Estimates for ideal, clean interfaces

Compound & Theory & Remark & Interfacial work of separation [J/m2] \\
\hline
cerium(111)–tetragonal zirconia-type hafnium oxide (001) interface & ML-predicted r²SCAN+rVV10 & this method failed a lab check: a work of adhesion's change between two substrates & 1.91 \\
zinc(0001)–polar orthorhombic hafnia-type hafnium oxide (110) interface & ML-predicted r²SCAN+rVV10 & this method failed a lab check: a work of adhesion's change between two substrates & 1.04 \\